* Ta9V6B6RuW15 [P-1]: ML-DFT-HSE06 estimated band gap 0.00 eV
* Ga8Zn6Mg [R-3]: ML-DFT-HSE06 estimated band gap 0.00 eV
* GaOF [Pmmn]: ML-DFT-HSE06 estimated band gap 4.97 eV
* SiCu3H9Cl [P21/m]: ML-DFT-HSE06 estimated band gap 3.33 eV
* Sc2Rb6Te8As5 [P61]: ML-DFT-HSE06 estimated band gap 1.04 eV
* Ta2ZrZn2O9 [R-3c]: ML-DFT-HSE06 estimated band gap 4.92 eV
* Ag5YSr2Se6 [C2/m]: ML-GW (G0W0@r2SCAN) estimated band gap 1.97 eV
* Ni5S4O12Br2 [P-1]: ML-DFT-HSE06 estimated band gap 3.88 eV
* Ti2Pb2BaO7 [R32]: ML-DFT-HSE06 estimated band gap 4.54 eV
* Bi8Al5In3 [P-4]: ML-HSE06 with spin-orbit coupling estimated band gap 0.16 eV
* CuYSe2 [P3m1]: ML-DD-RSH-CAM with spin-orbit coupling estimated band gap 2.21 eV
* NiAlCa2Ra2H5Cl5 [Pm]: ML-DFT-HSE06 estimated band gap 1.24 eV
* Pu3Li2S7 [R3]: ML-DFT-HSE06 estimated band gap 1.11 eV
* TaHf2Sn12RhO32 [Fmmm]: ML-DFT-HSE06 estimated band gap 2.48 eV
* VMo7F48 [Immm]: ML-HSE06+D3 estimated band gap 1.73 eV
* Al4Ga2O7 [P-3]: ML-DFT-HSE06 estimated band gap 2.15 eV
* LaNa3N2 [P-3m1]: ML-DFT-HSE06 estimated band gap 1.60 eV
* RuOF3 [C2/m]: ML-DFT-HSE06 estimated band gap 2.01 eV
* Ba2SiSe5 [Cm]: ML-HSE06+D3 estimated band gap 2.00 eV
* GdH3 [P-3c1]: ML-GW (G0W0@HSE06) estimated band gap 1.08 eV
* In2GaReAg2Cl4F7 [C2/m]: ML-DFT-HSE06 estimated band gap 2.95 eV
* Ni4Sr2AsP3 [I-4m2]: ML-DFT-HSE06 estimated band gap 0.00 eV
* TiBi2O5 [Cmc21]: an ML model of an optimally tuned hybrid with spin-orbit coupling estimated band gap 4.13 eV
* W2Si3O12 [C2/c]: ML-DFT-HSE06 estimated band gap 4.44 eV
* Y8Si3SeS4 [R-3m]: ML-DFT-HSE06 estimated band gap 0.00 eV
* Sn2TiS4 [Cccm]: ML-DFT-HSE06 estimated band gap 0.71 eV
* Al2CdCl8 [Pc]: ML-DFT-HSE06 estimated band gap 5.55 eV
* Sb2Mo2O13Te2 [P-1]: ML-DFT-HSE06 estimated band gap 3.30 eV
* Rh2BiLa7O14 [P-31m]: ML-DFT-HSE06 estimated band gap 1.80 eV
* Y2W [Pmn21]: ML-DFT-HSE06 estimated band gap 0.00 eV
* Al2B30WSe33O [I-42d]: ML-DFT-HSE06 estimated band gap 1.39 eV
* W2Bi3SbO12 [P42/mcm]: ML-DFT-HSE06 estimated band gap 2.47 eV